# A fitted model's guesses (not first-principles results)

ML-r2SCAN run on hexagonal BaSb (barium antimonide) (space group P6₃/mmc, No. 194) finished: mean linear thermal expansion at 300 K = 15.5 ppm/K